ML estimates for possibly hypothetical materials (not first-principles results):

formula, space group, system, method, remark, result
S16H12FNO3, #2, -, ML-HSE06, -, estimated VBM–CBM gap 3.46 eV
YHf2Ni9, P4/mmm, -, ML-r2SCAN, -, estimated VBM–CBM gap 0.00 eV
hafnium boron oxide glass (B/(Hf+B) = 0.3), -, -, ML-r2SCAN with HSE06's shift, a learned potential made the glass; this method failed a lab check, estimated Tauc band gap 5.67 eV
Ca2Fe7CoGe6, #44, -, ML-r2SCAN, -, K0 101 GPa
YSi2(001) [I41/amd]/MgB7(010) [Imma], -, -, ML-r2SCAN+rVV10, this method failed a lab check, ideal work of separation (W_sep) 2.31 J/m^2
Zn2HfTiN4, #156, "neutral vacant nitrogen site (Vac(N)), N-rich growth conditions", ML-r2SCAN, -, formation energy 2.16 eV
amorphous Si59Y30Zr11 oxynitride with 35% N, -, -, ML-r2SCAN with HSE06's shift, a learned potential made the glass; this method failed a lab check, estimated Tauc band gap 4.10 eV
Pb7Si8TaTe16, #8, -, ML-r2SCAN+rVV10, -, ΔEf -0.10 eV/atom
CaBe8N6, #174, calcium interstitial (Ca(i)), ML-r2SCAN with HSE06 band edges, further charges may be stable, transition level ε(+1/0) measured from the VBM 3.42 eV
Zn3TeSe2, #9, -, ML-PBEsol, -, G 27.2 GPa
SiAs4Se8, #81, -, ML-r2SCAN+rVV10, -, K0 17.6 GPa
Cu2SiSe3, Cc, Cr on Si's site, ML-HSE06, further charges may be stable, transition level ε(+1/0) measured from the VBM 0.01 eV